| Compound | Functional | Minimum atom–atom distance between film and substrate [Å] |
|---|---|---|
| cubic SnTe (111) grown on orthorhombic SiS2 (010) | ML-r²SCAN+rVV10 | 3.33 |